* orthorhombic C12F8Br2N4Ni (Fdd2): ML-r2SCAN+rVV10 electron effective mass 5.2 m_e
* Na2CuTeCl2 (Imm2): ML-DFT-r2SCAN shear modulus 9.6 GPa
* amorphous Hf71Si20Ta9 oxynitride with 47% N: ML-r2SCAN+rVV10 (remark: a learned potential made the glass) Young's modulus 157 GPa
* CaMg2SiAs2Rh2 (I-4m2): ML-r2SCAN+rVV10 formation energy -0.73 eV/atom
* ErPt3 deposited on AlGaSb2 (001): ML-DFT-r2SCAN interface energy 0.05 J/m²
* Li3Zn4AsAl2Si10S10 (C2/m): ML-r2SCAN+rVV10 shear modulus 33.7 GPa
* Sr2(PO4)I (P42/mnm): ML-r2SCANh electronic permittivity 3.04
* iridium (111)–single-layer platinum disulfide interface: ML-r2SCAN+rVV10 with HSE06 band edges (remark: this method failed a lab check) electron barrier 1.27 eV
* orthorhombic intermetallic HfSc3Sn4 (Pmm2): ML-DFT-r2SCAN plasma frequency 2.98 eV
* hexagonal niobium mercury selenide Nb3HgSe7 (P63/mmc): ML-optB86b-vdW formation energy -0.72 eV/atom
* Na3TeF (Pm-3m), (110) surface: ML-DFT-r2SCAN surface energy 0.46 J/m2
* hafnium germanate (001) covered by zinc (0001): ML-r2SCAN+rVV10 with HSE06 band edges electron barrier 1.32 eV